Estimated by a model fitted to DFT

{"formula": "cubic Fe (110) deposited on tetragonal ScVO₄ (110)", "xc": "ML-estimated r2SCAN+rVV10", "remark": "this method failed a lab check: work of separation", "work of separation per unit area [J/m2]": 1.78}
{"formula": "face-centered cubic Pd (110) deposited on orthorhombic La₄O₄Se₃ (100)", "xc": "ML-estimated r2SCAN+rVV10", "remark": "this method failed a lab check: work of separation", "work of separation per unit area [J/m2]": 1.38}
{"formula": "cubic TiW (111) [bcc (111)] deposited on orthorhombic MoO₃ (100)", "xc": "ML-estimated r2SCAN+rVV10", "remark": "this method failed a lab check: work of separation", "work of separation per unit area [J/m2]": 4.68}
{"formula": "B1 LuN (100) deposited on tetragonal TeO₂ (101)", "xc": "ML-estimated r2SCAN+rVV10", "work of separation per unit area [J/m2]": 1.35}
{"formula": "hexagonal CrSb (0001) deposited on cubic Mo₃Ga (111)", "xc": "ML-estimated r2SCAN+rVV10", "work of separation per unit area [J/m2]": 4.2}
{"formula": "orthorhombic ScSi (001) deposited on matlockite-type CaHBr (001)", "xc": "ML-estimated r2SCAN+rVV10", "remark": "this method failed a lab check: work of separation", "work of separation per unit area [J/m2]": 0.35}
{"formula": "hexagonal TiB₂ (10-12) deposited on cubic ScPt₃ (100)", "xc": "ML-estimated r2SCAN+rVV10", "work of separation per unit area [J/m2]": 4.65}
{"formula": "monoclinic CoGe (001) deposited on tetragonal AlInAs₂ (001) [zincblende (100)]", "xc": "ML-estimated r2SCAN+rVV10", "remark": "this method failed a lab check: work of separation", "work of separation per unit area [J/m2]": 2.01}